Predictions of a model fitted to DFT for known or invented materials:

crystal; symmetry; functional; work function [eV]
FeIr2Rh7(110); No. 139; ML-r2SCAN; 4.8
VWN2(10-17); No. 194; ML-r2SCAN; 4.1